Mn2MgO5 (#63) / ML-r2SCAN meta-GGA (remark: without LO-TO splitting) / highest optical phonon frequency at Γ: 779 cm^-1
TlSr2Al2F11 (I4/mmm) / ML-r2SCAN meta-GGA (remark: without LO-TO splitting) / highest optical phonon frequency at Γ: 658 cm^-1
CaIn2O4 (#14) / ML-r2SCAN meta-GGA (remark: without LO-TO splitting) / highest optical phonon frequency at Γ: 654 cm^-1
In4Te3 (Pnnm) / ML-r2SCAN+rVV10 (remark: without LO-TO splitting) / highest optical phonon frequency at Γ: 186 cm^-1
Y2Cu(SO4)2(TeO3)2 (P-1) / ML-r2SCAN meta-GGA (remark: without LO-TO splitting) / highest optical phonon frequency at Γ: 1181 cm^-1
ScTaSbO6 (P42nm) / ML-r2SCAN meta-GGA (remark: without LO-TO splitting) / highest optical phonon frequency at Γ: 778 cm^-1
Cr7Re2Si3 (P42/mmc) / ML-r2SCAN meta-GGA (remark: without LO-TO splitting) / highest optical phonon frequency at Γ: 438 cm^-1
LiAl8Sb3N4O11 (#26) / ML-r2SCAN meta-GGA (remark: without LO-TO splitting) / highest optical phonon frequency at Γ: 985 cm^-1